These calculated values have been blurred a little, so none is exact

With approximate HSE06, we obtain for Sr on the Hf sublattice and N substituting for O on neighbouring sites in polar orthorhombic HfO2 a binding energy (attraction positive) for N_O(-1) + Sr_Hf(-2) → N_O–Sr_Hf(-3) of -0.65 eV.